Machine-learning estimates, not calculations

P63mc CdBr2(0001) [4H polytype] with a P-3m1 SrMg2Sb2(0001) overlayer by estimated r2SCAN+rVV10 → ideal work of separation 0.29 J/m2
P21/m MoTe2(001) on Fm-3m AgBr(100) by estimated r2SCAN+rVV10 (remark: this method failed a lab check: work of separation) → ideal work of separation 0.39 J/m2
R-3m AgInO2(01-12) with an I4/mmm WSi2(001) overlayer by estimated r2SCAN+rVV10 (remark: this method failed a lab check: work of separation) → ideal work of separation 2.29 J/m2
Fm-3m LiCl(100) with a P-3m1 Ti2O(0001) overlayer by estimated r2SCAN+rVV10 (remark: this method failed a lab check: work of separation) → ideal work of separation 0.78 J/m2
SrSnO3(001) with a Rh(001) overlayer by estimated r2SCAN+rVV10 (remark: this method failed a lab check: a work of adhesion's change between two substrates) → ideal work of separation 2.34 J/m2
R-3m RbLaO2(10-14) with a P-6m2 MoC(10-11) overlayer by estimated r2SCAN+rVV10 (remark: this method failed a lab check: work of separation) → ideal work of separation 0.91 J/m2
P21/m MoTe2(001) with a Fm-3m Cu(111) overlayer by estimated r2SCAN+rVV10 → ideal work of separation 1.16 J/m2
Pm-3m ScPt(110) with a Fd-3m NdPt2(110) overlayer by estimated r2SCAN+rVV10 → ideal work of separation 2.92 J/m2
P3221 SiO2(10-10) with a Pbca ZnAs(010) overlayer by estimated r2SCAN+rVV10 → ideal work of separation 1.65 J/m2
Pm-3m PdCu3(110) with a Fd-3m ZrMo2(110) overlayer by estimated r2SCAN+rVV10 → ideal work of separation 4.47 J/m2
Fm-3m LiI(110) with an Im-3m W(110) overlayer by estimated r2SCAN+rVV10 (remark: this method failed a lab check: work of separation) → ideal work of separation 0.68 J/m2
Si-terminated W5Si3(110) with a Cd(0001) overlayer by estimated r2SCAN+rVV10 (remark: this method has passed no lab check, and failed one on pairs that react) → ideal work of separation 1.37 J/m2
P213 RhSi(110) on P212121 KAs(001) by estimated r2SCAN+rVV10 (remark: this method failed a lab check: work of separation) → ideal work of separation 0.82 J/m2
Fm-3m LaTe(100) on Fm-3m NbN(100) by estimated r2SCAN+rVV10 → ideal work of separation 1.24 J/m2
Immm Ti3B4(001) with a Fd-3m LuIr2(110) overlayer by estimated r2SCAN+rVV10 → ideal work of separation 4.61 J/m2
4H-structured SiC(10−10) with an Al3Sc(111) overlayer by estimated r2SCAN+rVV10 (remark: this method failed its lab check) → ideal work of separation 2.98 J/m2